Approximate values from a learned model for materials that may not exist (not first-principles results):

Task: estimate the ML-r2SCAN result for PaAlOTe₃ [Cmmm] (remark: without LO-TO splitting).
Answer: highest optical phonon frequency at Γ 594 cm-1

Q: What does ML-r2SCAN give for the (10-12) surface of Ti6ZnAs2 [P-62m]?
A: The surface energy per unit area is 1.93 J m⁻².